amorphous Te-Sb (35 at.% Sb, balance Te) by ML-HSE06 (remark: a learned potential made the glass) -> estimated Eg excluding tail states 1.16 eV